ML estimates (not simulated directly)

ML-r²SCAN+rVV10 gives CuZn2AlSe4 [I-42m] a mean lattice thermal conductivity with one isotope of each element at 300 K by the Boltzmann equation in r2SCAN of 9 W/(m K). ML-r²SCAN+rVV10 with HSE06 band edges predicts that a cubic MgCu2(110) contact on cubic La2O3(110) (remark: this method failed a lab check) has an electron barrier of 1.2 eV. ML-r²SCAN+rVV10 gives Pb3Hg9NbO2F25 [Imm2] an estimated band gap of 2.0 eV. ML-r2SCAN gives Cd in Mo at 600 K a free energy of segregation to grain boundaries of -1.0 eV. ML-r2SCAN gives a crystalline Pt3Mo/Al2O3 gate stack, with 4.5 O/nm² at the interface (remark: a learned potential made the glass; this method failed a lab check) an effective work function of 5.8 eV. ML-r²SCAN+rVV10 predicts that In3Na3BaTe9 [Iba2] has a mean lattice thermal conductivity with one isotope of each element at 300 K by the Boltzmann equation in r2SCAN of 0.4 W/(m K). ML-r2SCAN gives TlDy3O6 [Cmc2_1] a mean electron mass of 0.5 electron masses. ML-r2SCAN gives Ca7Pd3O12 [C2] (remark: without LO-TO splitting) a top optical phonon of 587 cm⁻¹. ML-r2SCAN predicts that a (0001)-oriented ZnPt3Pd2 surface [P-6m2] has a work function of 5.4 eV. ML-r²SCAN+rVV10 predicts that Bi/In site exchange in Bi2In2MgSr4S12 [P-1] (charge: 0) has an energy to exchange two nearby atoms of 0.4 eV. ML-DD-RSH-CAM gives Al on Zr's site in ZrO2 [P42/mnm] (remark: further charges may be stable) a transition level above valence band (0/-1) of 1.7 eV. ML-r²SCAN+rVV10 with HSE06 band edges gives P63/mmc Re(0001) on P21/m In6S7(001) (remark: this method failed a lab check) an electron barrier of 0.1 eV.